Estimates, from a fitted model

Columns: ML-estimated Debye temperature Θ_D [K]; ML-estimated bulk modulus B [gigapascals]; ML-estimated T_m [K]
V2B is 790, 237, 2500
B2PAu5 is 160, 123, 990
Gd3Bi4Rh3 is 190, 96, 1500
AuSiO is 250, 67, 1100
CoSi6Ni6 is 470, 181, 1300
HfTiWC3 (Fm-3m) is 620, 286, 3200
LiZr2Ni is 260, 90, 1200
AsPd (P63/mmc) is 240, 118, 1000
SrGa0.61Al0.39Ge is 280, 50, 1300
V5Ga is 440, 160, 1700
KLuW2S8 is 170, 24.4, 1200
Ir2Pd15S15 is 270, 126, 1200
CaAlNi4 is 410, 128, 1500
CaPt3 is 260, 166, 2000
InTi4S8 (F-43m) is 320, 58, 1500
Ti3Si4Ru4 is 470, 214, 2100
CaIn2Nb is 270, 72, 1400
Cs3VO4 is 180, 30.7, 1300
Zn0.8Mg0.2 is 320, 65, 790
La6Pt15Co (Imm2) is 220, 153, 1900
Ba0.85Ir3.6Ru0.4As12 is 310, 136, 1600
NaSrBi is 190, 30.8, 1200
BaPdP0.9As0.1 (P63/mmc) is 240, 72, 1400
NbRuHfVZr is 260, 153, 1800